Surrogate-model predictions

Si2N2O [Cmc21], C occupying one N site in the first coordination shell of Zr occupying one Si site
functional: estimated HSE06
complex binding energy with E_F at mid-gap: -0.17 eV

α-quartz SiO2, Li at an interstitial site and the V_O defect on neighbouring sites
functional: estimated HSE06
binding energy (positive if they attract) (v_O(+2) + Li_i(+1) → v_O–Li_i(+3)): -1.63 eV

diamond-cubic Ge, Sb_Ge-Cr_i complex
functional: surrogate HSE06
binding energy (Fermi level at the valence band's top): -0.3 eV

bulk 2H-WSe2, Sn on W's site next to a vacancy of W
functional: estimated HSE06
complex binding energy with E_F at the conduction band's bottom: -0.45 eV

polar orthorhombic HfO2, B on Hf's site next to Ca on Hf's site
functional: ML-estimated HSE06
remark: shallow levels aren't counted
(-1/-3) level measured from the valence band maximum: 1.84 eV

4H-SiC, -1 state of vacancy-mediated Nb_Si (V_Si partner)
functional: ML-estimated HSE06
energy barrier for diffusion (excluding formation): 4.68 eV

InP [F-43m], tellurium migration by the vacancy mechanism, zinc-blende, on P's site, paired with a vacancy of P, charge -2
functional: estimated r2SCAN
hopping barrier for long-range diffusion: 2.7 eV

monoclinic ZrO2, complex of a Mo_Zr substitution and a F interstitial
functional: ML-predicted HSE06
remark: shallow levels aren't counted
ε(0/-1) above the valence band maximum: 3.53 eV

ZnS, Bi_i in the +2 charge state, zinc-blende
functional: ML-r2SCAN
kinetic barrier to long-range diffusion: 1.02 eV

wurtzite GaN, Cu-on-Ga substitution directly beside substitutional C on the Ga site
functional: ML-HSE06
binding energy of the 0 complex: 1.11 eV

wurtzite ZnO, single Sr atom replacing Zn next to Sn at a site normally held by Zn
functional: ML-HSE06
binding energy evaluated at the valence band's top: 0.05 eV

ZB GaAs, Hf occupying one Ga site as a nearest neighbour of Y substituting for Ga
functional: estimated HSE06
binding energy for all-neutral constituents: 0.02 eV

tetragonal SrTiO3, complex of P at a Sr site and Sn on the Ti site
functional: ML-predicted HSE06
binding energy with the Fermi level at the host's own trapped hole's level: 0.07 eV

crystalline InGaZnO4, with Ga and Zn ordered in rows, complex of Hf replacing a Zn atom and a vacancy on the O site
functional: ML-predicted HSE06
remark: shallow levels aren't counted
+4/+2 level, VBM-referenced: 2.01 eV

SiGe, ordered as zinc blende (the real alloy is random), B_Ge-Be_Ge complex
functional: surrogate HSE06
equilibrium binding energy at the valence band's top: -0.7 eV

diamond, B interstitial, q = -2
functional: ML-estimated HSE06
energy barrier for diffusion (excluding formation): 2.95 eV